Ag(111) deposited on Mo-terminated MoC(0001) / ML-r2SCAN+rVV10 (remark: this method failed a lab check) / work of separation 2.97 J/m²
Zn(0001) on MgGa2O4(001) (spinel structure) / ML-r2SCAN+rVV10 (remark: this method failed a lab check) / work of separation 0.54 J/m²
Sn(100) deposited on baddeleyite-structured ZrO2(001) / ML-r2SCAN+rVV10 (remark: this method failed a lab check) / work of separation 0.62 J/m²
Ni(111) deposited on TiSi(110) / ML-r2SCAN+rVV10 (remark: this method failed a lab check) / work of separation 3.84 J/m²
CuPd(110) deposited on Na2O(110) / ML-r2SCAN+rVV10 (remark: this method failed a lab check) / work of separation 1.23 J/m²
Pb(111) deposited on C-terminated Ti3AlC(001) / ML-r2SCAN+rVV10 (remark: this method failed a lab check) / work of separation 1.49 J/m²
Mo(110) deposited on IrSi(010) / ML-r2SCAN+rVV10 (remark: this method failed a lab check) / work of separation 4.77 J/m²
Au(001) deposited on Ti-terminated Ti2SnC(0001) / ML-r2SCAN+rVV10 (remark: this method failed a lab check) / work of separation 4.49 J/m²